Machine-learning estimates for possibly hypothetical materials (not calculations)

Calculations on amorphous Al-Ca-O-N (cation ratio Al:Ca = 54:46, N/(N+O) = 0.32) with ML-r²SCAN (remark: a learned potential made the glass) yield an ε(0) of 11.9. With ML-r2SCAN+U, we obtain for TiVO₄(OH) (space group P1̄) an estimated band-gap energy of 2.76 eV. Calculations on B₂AlMoO₆ (space group P2₁/c) with ML-r2SCAN+U yield an electron band mass of 6.2 m0. With ML-HSE, we obtain for interstitial Br in AgBr·2H2O (space group P21/c) (remark: further charges may be stable) a (0/-) charge transition level above the VBM of 1.35 eV. With ML-r²SCAN, we obtain for ZrZn₅ (space group P6/mmm) a bulk resistivity at room temperature of 22.4 uOhm cm. With ML-r²SCAN, we obtain for PdTi4N3 (space group Cmcm) a shear elastic modulus of 116 GPa. With ML-r²SCAN, we obtain for a (107)-oriented surface of Sr₃In₃Sn₄Ge₃Pt (space group I4/mmm) a DFT-r2SCAN adsorption energy of atomic sulfur of -1.41 eV. With ML-r²SCAN, we obtain for Th₂ZnSi₂Pt₇ (space group P6/mmm) a bulk elastic modulus of 188 GPa. Calculations on Ba3Y2Mg2In6Ag8 (space group C2) with ML-r²SCAN yield a plasma energy of 2.99 eV. Calculations on Ca2PbO4 (space group Pbam) with ML-r²SCAN yield a static k value of 13.9. Calculations on ordered GdSi₀.₅Ge₀.₅Te₂.₅Se₀.₅ (space group P1̄) with ML-r²SCAN yield a static k value of 21.8. Calculations on the a-Al₂Mg₂O₅–InAlAs₂ interface with ML-r2SCAN with hybrid band edges (remark: a learned potential made the glass; this method failed a lab check) yield a conduction band offset (CBO, Al₂Mg₂O₅ relative to InAlAs₂) of 1.64 eV. With ML-r²SCAN, we obtain for a (110)-oriented surface of C₆H₁₆B₁₀ (space group P1̄) an E_vac − E_VBM of 6.70 eV. Calculations on ullmannite-type BiIrSe with ML-r2SCAN+rVV10 yield a bulk elastic modulus of 138 GPa. With ML-r2SCAN+rVV10, we obtain for a bilayer of VTe₂Br₂ (remark: this method failed a lab check) an interfacial work of separation of 0.240 J/m². With ML-r2SCAN+rVV10 with HSE06 band edges, we obtain for the hexagonal MgB₂(101̄1)/α-Mg₃Sb₂(101̄1) contact (remark: this method failed a lab check) a barrier height ΦBn of 0.01 eV.